Wherever a method is named below, the value is a machine-learned estimate of what it would give, not a calculation or measurement. Some random noise has been added.

For the Re_W-Na_i complex in tungstenite (tungsten disulfide) (P63/mmc), the ML-predicted HSE06 association energy (energy released on pairing) for neutral defects is about 1.2 eV.
This section concerns an extra silver atom between lattice sites in the interfacial region of Y₃Si₅/SiGe (001) (remark: an idealized interface), whose segregation energy (negative when the best interface site is more stable than a site inside the semiconductor) in ML-predicted r²SCAN is -1.8 eV.
The ML-predicted HSE06 prediction for the binding energy (positive if they attract) (between neutral defects) of the P_B–Ta_B complex in h-boron nitride is 2.0 eV.
With exchange and correlation described by ML-predicted HSE06, the binding energy of the complex for neutral pair from neutral constituents (energy cost of separating the pair) for the oxygen-silicon pair (O_i–Si_O) in rutile TiO2 is 4.9 eV.
Density functional theory with ML-predicted HSE06 puts the association energy (neutral pair from neutral constituents, positive if bound) for the Hf<sub>Zn</sub>-Be<sub>Zn</sub> associate in zinc blende ZnSe at about 0.06 eV.
[ML-predicted HSE06] The pair binding energy for neutral defects (positive = bound) for Co on B's site next to interstitial Hf in BN (F-43m) is 5.5 eV.
Density functional theory with ML-predicted r²SCAN puts the interface segregation energy (lowest-energy interface site minus semiconductor bulk site) for one niobium atom in an interstitial position at the Si (111) face beneath a layer of PdH (relaxed from COD 1539199) (remark: an idealized interface) at about -1.80 eV.
Method: ML-predicted HSE06; property: binding energy (positive if they attract) (between neutral defects); structure: Bi on As's site next to interstitial Cr in cubic BAs (F-43m); value: about 0.4 eV.
Modelling Ga (010) deposited over oxygen at a dose of 1.1e15 cm^-2 on ZrO₂ (110) (polar orthorhombic hafnia type) (remark: not checked against measurements) with ML-predicted r²SCAN, one finds that the separation energy per unit area (after relaxation, impurity kept on the side that minimizes the energy) is about 1.8 J m-2.
Entry for a film of Ni (111) on Ta-terminated TaN (0001) (tungsten carbide type) with aluminum impurities at 3.0e14 cm⁻² at the interface (remark: not checked against measurements): ML-predicted r²SCAN relaxed interfacial work of separation = 5.4 J m-2.
